crystal  method  remark  electron barrier from the first layer into the second [eV]
SrTiO$_3$/KNb$_x$Sb$_{1-x}$O$_3$ (x = 0.75) grown on BaHf$_{0.25}$Ti$_{0.75}$O$_3$(001)  an ML model of a dielectric-dependent hybrid + SOC  this method failed a lab check  -0.58
Ba$_{0.5}$Sr$_{0.5}$Sn$_{0.25}$Ge$_{0.75}$O$_3$/PbSnO$_3$ grown on Ba$_{0.5}$Sr$_{0.5}$Sn$_{0.25}$Ge$_{0.75}$O$_3$(001)  an ML model of a dielectric-dependent hybrid + SOC  this method failed a lab check  1.52
BaTiO$_3$/LaAl$_x$In$_{1-x}$O$_3$ (x = 0.75) grown on Sr$_{0.5}$Pb$_{0.5}$TiO$_3$(001)  an ML model of a dielectric-dependent hybrid + SOC  this method failed a lab check  2.79
β-Al$_{1.25}$In$_{0.25}$Ga$_{0.5}$O$_3$/β-Al$_x$In$_{1-x}$GaO$_3$ (x = 0.75) grown on β-Al$_{1.5}$Ga$_{0.5}$O$_3$($\bar{2}$01)  an ML model of a dielectric-dependent hybrid + SOC  this method failed a lab check  -0.25
β-AlIn$_x$Ga$_{1-x}$O$_3$ (x = 0.5)/β-Al$_{1.25}$Lu$_{0.25}$Ga$_{0.5}$O$_3$ grown on β-AlGaO$_3$(001)  an ML model of a dielectric-dependent hybrid + SOC  this method failed a lab check  1.32
K0.5Na0.5NbO3/CaHfO3 on SrHfO3(001)  an ML model of a dielectric-dependent hybrid + SOC  this method failed a lab check  3.15
K$_{0.5}$Ag$_{0.5}$Ta$_{0.5}$Nb$_{0.5}$O$_3$/LaSc$_x$Lu$_{1-x}$O$_3$ (x = 0.5) grown on BaTiO$_3$(001)  an ML model of a dielectric-dependent hybrid + SOC  this method failed a lab check  3.34
KTaO3/CaTiO3 on YIn0.75Lu0.25O3(001)  an ML model of a dielectric-dependent hybrid + SOC  this method failed a lab check  0.08
Ba$_{0.5}$Pb$_{0.5}$Hf$_{0.25}$Ge$_{0.75}$O$_3$/CaHfO$_3$ grown on PbSnO$_3$(001)  an ML model of a dielectric-dependent hybrid + SOC  this method failed a lab check  2.74
Ba0.5Sr0.5ZrO3/Ba0.5Sr0.5Zr0.75Sn0.25O3 on Sr0.5Pb0.5SnO3(001)  an ML model of a dielectric-dependent hybrid + SOC  this method failed a lab check  0.44
β-(In$_x$Ga$_{1-x}$)$_2$O$_3$ (x = 0.125)/β-(Al$_x$Ga$_{1-x}$)$_2$O$_3$ (x = 0.375) grown on β-Al$_{0.25}$In$_{0.5}$Ga$_{1.25}$O$_3$(010)  an ML model of a dielectric-dependent hybrid + SOC  this method failed a lab check  0.85
Y$_{0.5}$Bi$_{0.5}$Al$_{0.25}$In$_{0.75}$O$_3$/K$_{0.5}$Ag$_{0.5}$Ta$_{0.75}$Sb$_{0.25}$O$_3$ grown on KNbO$_3$(001)  an ML model of a dielectric-dependent hybrid + SOC  this method failed a lab check  -1.12
NaSbO$_3$/KTa$_x$Sb$_{1-x}$O$_3$ (x = 0.75) grown on KTaO$_3$(001)  an ML model of a dielectric-dependent hybrid + SOC  this method failed a lab check  1.50
β-(In$_x$Ga$_{1-x}$)$_2$O$_3$ (x = 0.125)/β-Al$_x$In$_{1-x}$GaO$_3$ (x = 0.5) grown on β-Al$_{0.25}$Ga$_{1.75}$O$_3$(010)  an ML model of a dielectric-dependent hybrid + SOC  this method failed a lab check  0.11
β-Ga$_2$O$_3$/β-(Al$_x$Ga$_{1-x}$)$_2$O$_3$ (x = 0.75) grown on β-Al$_2$O$_3$(001)  an ML model of a dielectric-dependent hybrid + SOC  this method failed a lab check  1.45
SrGeO$_3$/PbSnS$_3$ grown on KTaO$_3$(001)  an ML model of a dielectric-dependent hybrid + SOC  this method failed a lab check  0.91
BaZr$_x$Ti$_{1-x}$O$_3$ (x = 0.75)/NaSbO$_3$ grown on BaSn$_{0.5}$Ti$_{0.5}$O$_3$(001)  an ML model of a dielectric-dependent hybrid + SOC  this method failed a lab check  -2.07
La0.5Bi0.5Al0.25Sc0.75O3/KTaO3 on GdScO3(001)  an ML model of a dielectric-dependent hybrid + SOC  this method failed a lab check  -0.97
K$_{0.5}$Na$_{0.5}$Ta$_{0.25}$Nb$_{0.75}$O$_3$/PbTiO$_3$ grown on NaNbO$_3$(001)  an ML model of a dielectric-dependent hybrid + SOC  this method failed a lab check  0.36
K$_x$Na$_{1-x}$NbO$_3$ (x = 0.5)/YScO$_3$ grown on SrTiO$_3$(001)  an ML model of a dielectric-dependent hybrid + SOC  this method failed a lab check  3.73
KTa$_x$Sb$_{1-x}$O$_3$ (x = 0.25)/SrZr$_x$Sn$_{1-x}$O$_3$ (x = 0.25) grown on LSAT(001)  an ML model of a dielectric-dependent hybrid + SOC  this method failed a lab check  2.24
PbTiO$_3$/KNbO$_3$ grown on GdScO$_3$(001)  an ML model of a dielectric-dependent hybrid + SOC  this method failed a lab check  -0.48
AgSbO3/SrSn0.5Ti0.5O3 on SrTiO3(001)  an ML model of a dielectric-dependent hybrid + SOC  this method failed a lab check  3.37
KNbO3/KTa0.5Sb0.5O3 on KTaO3(001)  an ML model of a dielectric-dependent hybrid + SOC  this method failed a lab check  1.56
NaSbO$_3$/NaTaO$_3$ grown on KTaO$_3$(001)  an ML model of a dielectric-dependent hybrid + SOC  this method failed a lab check  1.66
Na$_x$Ag$_{1-x}$TaO$_3$ (x = 0.5)/KTa$_x$Nb$_{1-x}$O$_3$ (x = 0.25) grown on SrTiO$_3$(001)  an ML model of a dielectric-dependent hybrid + SOC  this method failed a lab check  -0.94
BiLuO3/LaYO3 on La0.5Bi0.5In0.5Y0.5O3(001)  an ML model of a dielectric-dependent hybrid + SOC  this method failed a lab check  2.51
LaGaO3/NaSbO3 on KTa0.25Nb0.75O3(001)  an ML model of a dielectric-dependent hybrid + SOC  this method failed a lab check  -3.24
SrSn0.25Ti0.75O3/KNbO3 on LaAl0.5Y0.5O3(001)  an ML model of a dielectric-dependent hybrid + SOC  this method failed a lab check  -0.72
β-Al$_{0.75}$In$_{0.5}$Ga$_{0.75}$O$_3$/β-(Al$_x$Ga$_{1-x}$)$_2$O$_3$ (x = 0.25) grown on β-Al$_{1.25}$In$_{0.5}$Ga$_{0.25}$O$_3$(010)  an ML model of a dielectric-dependent hybrid + SOC  this method failed a lab check  0.49
La$_{0.5}$Bi$_{0.5}$Al$_{0.25}$Sc$_{0.75}$O$_3$/K$_{0.5}$Ag$_{0.5}$Ta$_{0.75}$Sb$_{0.25}$O$_3$ grown on PrScO$_3$(001)  an ML model of a dielectric-dependent hybrid + SOC  this method failed a lab check  -0.73
KTaO3/LaAl0.5Sc0.5O3 on Ba0.5Sr0.5TiO3(001)  an ML model of a dielectric-dependent hybrid + SOC  this method failed a lab check  2.70